Properties predicted by machine learning for possibly hypothetical materials.

[ML-r2SCANh] Ag2BiGaS4 in Pmn21, orthorhombic (remark: without LO-TO splitting): highest optical phonon frequency at Γ = 366 cm⁻¹
[ML-r2SCAN+U] TlCrMoF6 in C2/c, monoclinic (remark: without LO-TO splitting): highest optical phonon frequency at Γ = 547 cm⁻¹